## Ni-Pt-Sn compound NiPt$_{9}$Sn$_{2}$ (P4/mmm)
ML-r²SCAN results
estimated band gap: 0.00 eV

## Ba$_{2}$Li$_{3}$CaAc$_{6}$Mg$_{4}$ (P31m)
ML-r2SCANh results
estimated band gap: 0.00 eV

## GaFe$_{3}$Te$_{4}$Br$_{2}$Cl$_{2}$ (Cm)
ML-r2SCAN+rVV10 results
estimated band gap: 0.42 eV

## palladium ruthenium selenide (Pd$_{8}$RuSe$_{15}$) (R3)
ML-r2SCAN+rVV10 results
estimated band gap: 0.00 eV

## scandium tantalum titanium nitride (Sc$_{3}$Ta$_{2}$Ti$_{3}$N$_{7}$) (Immm)
ML-r²SCAN results
estimated band gap: 0.00 eV

## Ca3Sc3Ge4 (Amm2)
ML-r²SCAN results
estimated band gap: 0.00 eV

## Pd-Au compound Pd$_{3}$Au$_{4}$ (R$\bar{3}$)
ML-r²SCAN results
estimated band gap: 0.00 eV

## strontium gallium silicide (Sr$_{9}$Ga$_{5}$Si$_{10}$) (Ima2)
ML-r²SCAN results
estimated band gap: 0.00 eV